# Learned estimates of DFT results for real and hypothetical materials (not calculations)

ML-r2SCAN meta-GGA run on InCu3Y4 [No. 25] finished: dip reflectance = 37.4 %
ML-r2SCAN meta-GGA run on B2 TlTm finished: dip reflectance = 59.5 %
ML-r2SCAN meta-GGA run on GaV3C2 [No. 194] finished: dip reflectance = 45.1 %
ML-r2SCAN meta-GGA run on ZnSr2Ge [No. 11] finished: dip reflectance = 35.7 %
ML-r2SCAN+rVV10 run on Zr3TaTe8 [R-3m] finished: dip reflectance = 23.0 %
ML-r2SCAN meta-GGA run on Ca3Cu8NiP8 [I4/mmm] finished: dip reflectance = 33.2 %
ML-r2SCAN meta-GGA run on Ga2InCr [No. 1] finished: dip reflectance = 58.5 %
ML-r2SCAN meta-GGA run on Zr2InN [R-3m] finished: dip reflectance = 53.4 %
ML-r2SCAN meta-GGA run on ThY4CN [No. 164] finished: dip reflectance = 32.5 %
ML-r2SCAN meta-GGA run on Al2PdV [No. 123] finished: dip reflectance = 48.1 %
ML-r2SCAN meta-GGA run on PdFeY2 [No. 62] finished: dip reflectance = 47.3 %
ML-r2SCAN meta-GGA run on Al2MnV3 [No. 99] finished: dip reflectance = 50.2 %
ML-r2SCAN+rVV10 run on NbHf3Se8 [No. 166] finished: dip reflectance = 19.3 %
ML-r2SCAN meta-GGA run on AuRh2Ru2In2Y [No. 160] finished: dip reflectance = 48.2 %
ML-r2SCAN meta-GGA run on ScCrTi2 [No. 225] finished: dip reflectance = 44.7 %
ML-r2SCAN meta-GGA run on AlMgSrGe2 [No. 119] finished: dip reflectance = 44.2 %
ML-r2SCAN meta-GGA run on IrNi2Sc9C4N8 [No. 7] finished: dip reflectance = 29.9 %
ML-r2SCAN meta-GGA run on Ti5MnIr4 [P4/mmm] finished: dip reflectance = 51.6 %
ML-r2SCAN meta-GGA run on PtZrSr2Ba [No. 44] finished: dip reflectance = 42.8 %
ML-r2SCAN meta-GGA run on Tc2MoV6 [No. 13] finished: dip reflectance = 57.0 %
ML-r2SCAN meta-GGA run on GaAg4Ca5 [No. 123] finished: dip reflectance = 47.0 %
ML-r2SCAN meta-GGA run on ZnMgW2 [No. 225] finished: dip reflectance = 48.4 %
ML-r2SCAN+rVV10 run on Ir2Tb4Sb [No. 166] finished: dip reflectance = 39.3 %
ML-r2SCAN meta-GGA run on Ir2ScH [No. 180] finished: dip reflectance = 47.4 %
ML-r2SCAN meta-GGA run on Zr2Ag [I4/mmm] finished: dip reflectance = 55.3 %
ML-r2SCAN meta-GGA run on Sc2Rh3P [P63/mmc] finished: dip reflectance = 53.2 %
ML-r2SCAN meta-GGA run on Y4C [P-3m1] finished: dip reflectance = 40.1 %
ML-r2SCAN+rVV10 run on Sc4GeTe4 [No. 12] finished: dip reflectance = 36.1 %
ML-r2SCAN meta-GGA run on MnZr3Ca2 [No. 51] finished: dip reflectance = 50.8 %
ML-r2SCAN meta-GGA run on Nb2TaLa3N6 [No. 12] finished: dip reflectance = 27.1 %
ML-r2SCAN meta-GGA run on La3HfPa2Ag2O3 [C2/m] finished: dip reflectance = 46.9 %
ML-r2SCAN meta-GGA run on GaCu3Ca2Si4 [No. 115] finished: dip reflectance = 44.0 %